Estimates, from a fitted model

Columns: ML-estimated formation enthalpy [eV/at.]; ML-estimated coefficient of thermal conductivity [W/(m K)]; ML-estimated bulk modulus [GPa]
LiH₂ is -0.28 7.7 18.1
Nb5C3 is -0.65 31 255
Cs2CaS2 is -1.72 1.0 23.4
Mg₃DySr₂H₁₃ is -0.46 3.0 49.7
Pr₆CaO₁₀ is -3.67 1.7 135
K2Ho3PdI13 is -1.38 0.59 12.2
LuNb3O9 is -3.11 1.8 146
IrAg₃ is 0.23 53 147
La₂P is -1.16 7.7 62
CeN₄ is -0.41 5.8 74
Ir₀.₂Cr₀.₈O₂ is -1.81 11 252
Si₂Ru is -0.50 17 199
Cd₁₃Ba is -0.12 28 46.4
Sb₂Ag is 0.01 17 60
Mn3Nb2Sb is -0.23 7.8 136
BaMn₀.₉₁Ti₀.₀₉O₃ is -2.64 2.1 112
iridium(III) selenide [Pbcn, #60] is -0.37 6.2 142
PdTeO₄ is -0.90 9 83
Mg₀.₀₆Cu₀.₉₄AsH₄O₅.₅ [P1̄, #2] is -1.16 2.6 42.3
Al₂As₃ [P4₂/mnm, #136] is -0.45 6.0 65
TcNb is -0.38 90 239
Al₃K₅F₁₄ is -3.60 2.7 31.8
ZnNb is -0.16 29 147
Pr₀.₄Ti₀.₆H₅.₈₇ is -0.13 2.5 30.9
Tm1.5Y0.5Te3 is -1.55 1.0 44.6
NbAl₀.₂₈Cu₁.₇₂ is -0.11 21 165
BaDyGaO4 is -3.16 2.3 117
Mo₆Ba is 0.14 24 154
AgIO₂F₂ is -0.85 0.43 27.4
potassium tetraselenotungstate is -0.88 1.0 14.0
H₆PdSO₇ is -1.10 2.3 23.5
V₃S₂ is -0.90 6.2 141